Machine-learning estimates, not calculations

Crystal & System & Method & Result \\
\hline
m-HfO2 & Li at an interstitial site next to a P atom occupying a Hf lattice site & ML-estimated hybrid DFT (HSE06) & binding energy E_b ((P_Hf–Li_i)²⁺ from P_Hf⁺ + Li_i⁺, positive means attraction) 0.53 eV \\
zincblende SiC & Be atom occupying a Si lattice site next to an Au atom occupying a Si lattice site & ML-hybrid DFT (HSE06) & binding energy E_b (Fermi level in the middle of the gap, positive means attraction) 0.3 eV \\